Machine-learning estimates, not calculations

When the C49 ZrSi2(021)/bcc Nb(111) interface is calculated with estimated r²SCAN+rVV10, the work of interfacial separation is 4.07 J/m².

We ran estimated r²SCAN+rVV10 on the rhombohedral LiPb(10-11)/α-V2C(110) interface and found that its work of interfacial separation is 2.69 J/m².

When P63/mmc Ti2AlC(0001) on P4/nmm TaMoN(001) is calculated with estimated r²SCAN+rVV10, the work of interfacial separation is 3.43 J/m².

We ran estimated r²SCAN+rVV10 on the B2 YAg(110)/orthorhombic CrB(010) interface and found that its work of interfacial separation is 3.37 J/m².